Machine-learning estimates for materials that may not exist

With ML-r2SCAN shifted to the HSE06 gap, we obtain for hexagonal Sr$_{3}$TaN$_{3}$Br$_{2}$ (#185) a real part of the refractive index at 589 nm with the electric field perpendicular to c of 2.20.

Calculations on trigonal KNaSeF$_{6}$ (#149) with ML-r2SCAN shifted to the HSE06 gap yield a real part of the refractive index at 589 nm with the electric field perpendicular to c of 1.56.

With ML-r2SCAN shifted to the HSE06 gap + spin-orbit coupling, we obtain for rhombohedral Be$_{3}$V$_{4}$Pb$_{3}$O$_{16}$ (#166) a real part of the refractive index at 589 nm with the electric field perpendicular to c of 2.24.

Calculations on trigonal Bi$_{5}$Se$_{5}$I$_{3}$Cl$_{2}$ (#156) with ML-r2SCAN+rVV10 shifted to the HSE06 gap yield a real part of the refractive index at 589 nm with the electric field perpendicular to c of 3.83.

With ML-r2SCAN shifted to the HSE06 gap, we obtain for rhombohedral GaCrN$_{2}$ (#166) a real part of the refractive index at 589 nm with the electric field perpendicular to c of 2.99.

With ML-r2SCAN shifted to the HSE06 gap + spin-orbit coupling, we obtain for tetragonal Rb$_{4}$OSe (#123) a real part of the refractive index at 589 nm with the electric field perpendicular to c of 1.91.

Calculations on tetragonal Na$_{2}$Ge$_{2}$OSe$_{2}$ (#139) with ML-r2SCAN shifted to the HSE06 gap yield a real part of the refractive index at 589 nm with the electric field perpendicular to c of 4.12.

Calculations on trigonal Ag$_{2}$YCrO$_{4}$ (#164) with ML-r2SCAN+U shifted to the HSE06 gap yield a real part of the refractive index at 589 nm with the electric field perpendicular to c of 2.33.

With ML-r2SCAN+rVV10 shifted to the HSE06 gap, we obtain for Ra3P2Se8 (P-3m1) a real part of the refractive index at 589 nm with the electric field perpendicular to c of 2.70.

Calculations on rhombohedral TlCa$_{3}$RhO$_{6}$ (#167) with ML-r2SCAN shifted to the HSE06 gap yield a real part of the refractive index at 589 nm with the electric field perpendicular to c of 2.32.

With ML-r2SCAN+rVV10 shifted to the HSE06 gap, we obtain for rhombohedral RbLiAl$_{2}$Br$_{8}$ (#148) a real part of the refractive index at 589 nm with the electric field perpendicular to c of 1.81.

With ML-r2SCAN+rVV10 shifted to the HSE06 gap, we obtain for rhombohedral FrSmTeSe (#160) a real part of the refractive index at 589 nm with the electric field perpendicular to c of 2.72.

With ML-r2SCAN+U shifted to the HSE06 gap, we obtain for CaCeTlCl6 (P-31c) a real part of the refractive index at 589 nm with the electric field perpendicular to c of 1.67.

Calculations on tetragonal Rb$_{2}$HfBrCl$_{5}$ (#107) with ML-r2SCAN+rVV10 shifted to the HSE06 gap yield a real part of the refractive index at 589 nm with the electric field perpendicular to c of 1.81.

Calculations on hexagonal CePuTl$_{2}$H$_{2}$I$_{5}$Br$_{3}$ (#187) with ML-r2SCAN+rVV10 shifted to the HSE06 gap yield a real part of the refractive index at 589 nm with the electric field perpendicular to c of 2.09.

Calculations on tetragonal Rb$_{3}$CsI$_{4}$ (#139) with ML-r2SCAN shifted to the HSE06 gap + spin-orbit coupling yield a real part of the refractive index at 589 nm with the electric field perpendicular to c of 1.74.

Calculations on rhombohedral AgPBr (#166) with ML-r2SCAN+rVV10 shifted to the HSE06 gap yield a real part of the refractive index at 589 nm with the electric field perpendicular to c of 2.88.

With ML-r2SCAN shifted to the HSE06 gap, we obtain for trigonal CsInW$_{2}$O$_{8}$ (#164) a real part of the refractive index at 589 nm with the electric field perpendicular to c of 1.75.

Calculations on rhombohedral Lu$_{2}$NiZrO$_{6}$ (#148) with ML-r2SCAN+U shifted to the HSE06 gap yield a real part of the refractive index at 589 nm with the electric field perpendicular to c of 2.09.

Calculations on tetragonal BaCe$_{2}$MnS$_{5}$ (#140) with ML-r2SCAN shifted to the HSE06 gap yield a real part of the refractive index at 589 nm with the electric field perpendicular to c of 2.55.

Calculations on InFeO3 (R-3) with ML-r2SCAN+U shifted to the HSE06 gap yield a real part of the refractive index at 589 nm with the electric field perpendicular to c of 2.24.

Calculations on CrHgO6Os (P312) with ML-r2SCAN+U shifted to the HSE06 gap yield a real part of the refractive index at 589 nm with the electric field perpendicular to c of 3.46.

Calculations on trigonal SrBiTaO$_{6}$ (#163) with ML-r2SCAN shifted to the HSE06 gap yield a real part of the refractive index at 589 nm with the electric field perpendicular to c of 2.18.

Calculations on trigonal Li$_{14}$As$_{2}$O$_{3}$N$_{6}$ (#147) with ML-r2SCAN shifted to the HSE06 gap yield a real part of the refractive index at 589 nm with the electric field perpendicular to c of 1.93.